Learned estimates of DFT results (not first-principles results).

intermetallic W3Al in P63/mmc, #194, W diffusion via vacancies, path: the easiest
functional: ML-r2SCAN on a learned potential's paths
migration barrier: 2.45 eV

TaNbRu2 in P4/mmm, Ru migration by the vacancy mechanism, path: the easiest
functional: ML-r2SCAN on a learned potential's paths
migration barrier: 1.81 eV

strontium zirconium nitride (SrZrN2) in Pna21, #33, diffusion of interstitial Sr, ion charge: 2, path: the easiest
functional: ML-HSE06 on a learned potential's paths
migration barrier: 0.58 eV

NiMoO4 in P21/c, Ni migration by the vacancy mechanism, charge: 2, path: the easiest
functional: ML-r2SCAN on a learned potential's paths
migration barrier: 1.60 eV